Approximate values from a learned model for known or invented materials

We ran ML-r2SCAN+rVV10 with HSE06 band edges on the tetragonal niobium phosphide (101)/cubic boron arsenide (100) interface, coincidence cell 2 (remark: this method failed a lab check) and found that its n-type barrier height is 1.29 eV.
We ran ML-r2SCAN+rVV10 with HSE06 band edges on the hexagonal niobium nitride (101̄0)/orthorhombic copper zinc silicon sulfide (110) interface (remark: this method failed a lab check) and found that its n-type barrier height is 2.16 eV.
We ran ML-r2SCAN+rVV10 with HSE06 band edges on the tetragonal indium(110)/rhombohedral barium hexafluorostannate (112̄0) interface (remark: this method failed a lab check) and found that its n-type barrier height is 0.69 eV.
When the cubic scandium trialuminide (111)/orthorhombic thorium diselenide (101) interface is calculated with ML-r2SCAN+rVV10 with HSE06 band edges (remark: this method failed a lab check), the n-type barrier height is -0.02 eV.
We ran ML-r2SCAN+rVV10 with HSE06 band edges on the cubic calcium(111)/tetragonal Sr₄P₂O(101) interface (remark: this method failed a lab check) and found that its n-type barrier height is 0.07 eV.
We ran ML-r2SCAN+rVV10 with HSE06 band edges on the tetragonal Nb₅Se₄(100)/tetragonal hafnium oxide (100) interface, coincidence cell 2 (remark: this method failed a lab check) and found that its n-type barrier height is 2.24 eV.
We ran ML-r2SCAN+rVV10 with HSE06 band edges on the monoclinic Ta₂Se₃(101̄)/tetragonal hafnium oxide (100) interface (remark: this method failed a lab check) and found that its n-type barrier height is 2.94 eV.
When the tetragonal pentamolybdenum trisilicide (100)/rhombohedral ZnPtF₆(123̄2) interface, coincidence cell 2 is calculated with ML-r2SCAN+rVV10 with HSE06 band edges (remark: this method failed a lab check), the n-type barrier height is 1.05 eV.
When C2/m Ni3Sn4(001) on Pnma PbCl2(001), fit 3 is calculated with ML-r2SCAN+rVV10 with HSE06 band edges (remark: this method failed a lab check), the n-type barrier height is 1.27 eV.
When the trigonal platinum diselenide (0001)/tetragonal tin(IV) fluoride (001) interface is calculated with ML-r2SCAN+rVV10 with HSE06 band edges (remark: this method failed a lab check), the n-type barrier height is 0.01 eV.
When the trigonal titanium ditelluride (0001)/tetragonal InGaAs₂(100) [zincblende (110)] interface is calculated with ML-r2SCAN+rVV10 with HSE06 band edges (remark: this method failed a lab check), the n-type barrier height is 0.42 eV.
We ran ML-r2SCAN+rVV10 with HSE06 band edges on the hexagonal chromium aluminum carbide (0001)/orthorhombic cesium peroxide (011) interface (remark: this method failed a lab check) and found that its n-type barrier height is 2.47 eV.
When the monoclinic Ni₃Sn₄(001)/orthorhombic BaCu₂Se₂(100) interface is calculated with ML-r2SCAN+rVV10 with HSE06 band edges (remark: this method failed a lab check), the n-type barrier height is 0.97 eV.
We ran ML-r2SCAN+rVV10 with HSE06 band edges on R-3m Bi(0001) on P4/nmm BaHfN2(001) (remark: this method failed a lab check) and found that its n-type barrier height is 1.62 eV.
We ran ML-r2SCAN+rVV10 with HSE06 band edges on the tetragonal ditantalum boride (001)/tetragonal NiSi₃P₄(102) interface (remark: this method failed a lab check) and found that its n-type barrier height is 0.47 eV.
We ran ML-r2SCAN+rVV10 with HSE06 band edges on P-3m1 Sc2C(01-11) on Fm-3m SrS(100) (remark: this method failed a lab check) and found that its n-type barrier height is 0.25 eV.